Machine-learning estimates, not calculations

We ran estimated HSE06 on a complex of N at a site normally held by O and Mn at a site normally held by Si at nearest-neighbour separation in orthorhombic Si2N2O and found that its binding energy for E_F pinned at mid-gap is -0.17 eV.

We ran ML-predicted HSE06 on a Sc_In substitution next to strontium substituting for zinc in InGaZnO4 in P2/m (an ordered alloy) and found that its binding energy for Sc_In(0) + Sr_Zn(0) → Sc_In–Sr_Zn(0) is 0.08 eV.

We ran ML-estimated HSE06 on a single Mn interstitial as a nearest neighbour of Sc on the Ti sublattice in anatase TiO2 and found that its binding energy (positive if they attract) (between neutral defects) is 2.67 eV.

When Ta on Al's site next to Ti on Al's site in wurtzite AlN in P63mc is calculated with ML-estimated HSE06, the binding energy of the pair in charge state +2 is 0.24 eV.